Estimates from a network trained on simulations for possibly hypothetical materials:

Ga(010) on ZnO(10−10) (wurtzite structure) by ML-r2SCAN+rVV10 (remark: this method failed a lab check) -> reversible work per unit area to separate the interface into two free surfaces 1.42 J m-2
(100)-oriented Nb$_{7}$AlB$_{3}$C$_{3}$ surface (space group Pm$\bar{3}$m, No. 221) by ML-RPBE -> OH adsorption energy (RPBE) -1.19 eV